| Compound | Symmetry | Case | Method | Remark | Result |
|---|---|---|---|---|---|
| amorphous In17Te11Se72 | - | - | ML-r2SCAN+rVV10 | a learned potential made the glass | E_form -0.18 eV atom⁻¹ |
| La₂Dy₃Co₃Ge₄ | P312 | - | ML-r2SCAN, quasi-harmonic to first order | - | r²SCAN orientation-averaged coefficient of linear thermal expansion at 300 K 11.1 ppm/°C |
| Ga₈RuRh₂ | C2/m | - | ML-DFT (r2SCAN) | - | estimated energy band gap 0.00 eV |
| Si2B11P | Cmc21 | (130) surface | ML-DFT (r2SCAN) | - | E_vac − E_VBM 5.21 eV |
| Hf₄Sc₁₅Ti₄N₂₃ | C2/m | - | ML-DFT (r2SCAN) | - | shear modulus G 180 GPa |
| Ag2CdSiO3S | P3 | temperature: 300 | ML-DFT (r2SCAN) | - | average LTC at 300 K excluding isotope scattering, from r2SCAN Boltzmann transport calculations 0.62 W/m·K |
| bilayer CoCl3 | - | - | ML-r2SCAN+rVV10 | this method failed a lab check | separation energy per unit area 0.208 J/m^2 |
| non-crystalline GeO₂-SnO₂-Na₂O (molar ratio 81.2:14.6:4.2) | - | - | ML-r2SCAN+rVV10 | a learned potential made the glass | E_form -1.71 eV atom⁻¹ |
| SnGe₃O₈ | Immm | Sb-on-Ge substitution (Sb_Ge) | ML-DD-RSH-CAM | further charges may be stable | (1+/0) level relative to the valence band maximum 4.58 eV |
| Mn2AlO6 | P-31m | - | ML-DFT (r2SCAN) | - | ΔHf -2.14 eV atom⁻¹ |
| amorphous SiO₂/HfO₂ stack with an oxide layer whose cations are 75% scandium and 25% tellurium | - | - | ML-DFT (r2SCAN) | a learned potential made the glass; this method failed a lab check; the HfO2 is largely crystalline | shift in threshold voltage -0.282 V |
| NaCuTiS3 | Pnma | (100) surface | ML-DFT (r2SCAN) | - | E_vac − E_VBM 3.05 eV |